Properties predicted by machine learning for possibly hypothetical materials (not simulated directly)

Calculations on amorphous Sb68Sc32 oxynitride with 5% N with ML-hybrid DFT (HSE06) (remark: a learned potential made the glass) yield a predicted gap with tail states of 3.44 eV.
With ML-hybrid DFT (HSE06), we obtain for non-crystalline gallium-arsenic-tellurium-sulfur (8 at.% Ga, 23 at.% As, 7 at.% Te and 62 at.% S) (remark: a learned potential made the glass) a predicted gap without tail states of 2.18 eV.
Calculations on non-crystalline Ta-Si-Al-Sr-O (cation ratio Ta:Si:Al:Sr = 35:28:26:11) with ML-DFT (r2SCAN) (remark: a learned potential made the glass) yield a predicted gap with tail states of 3.95 eV.
Calculations on non-crystalline Te-Sc-Mg-O (cation ratio Te:Sc:Mg = 44:36:20) with ML-DFT (r2SCAN) (remark: a learned potential made the glass) yield a predicted gap with tail states of 2.90 eV.
Calculations on non-crystalline In-Y-Ti-Si-O (cation ratio In:Y:Ti:Si = 58:22:15:5) with ML-hybrid DFT (HSE06) (remark: a learned potential made the glass) yield a predicted gap with tail states of 3.92 eV.
Calculations on non-crystalline Ta-doped SiO2 (18 cation % Ta) with ML-hybrid DFT (HSE06) (remark: a learned potential made the glass) yield a predicted gap with tail states of 5.56 eV.
Calculations on non-crystalline germanium-antimony-tellurium-selenium (28 at.% Ge, 17 at.% Sb, 27 at.% Te and 28 at.% Se) with ML-r2SCAN+D3 (remark: a learned potential made the glass) yield a predicted gap without tail states of 1.17 eV.
With ML-DFT (r2SCAN), we obtain for amorphous Si57C40La3 oxide (remark: a learned potential made the glass) a predicted gap with tail states of 4.78 eV.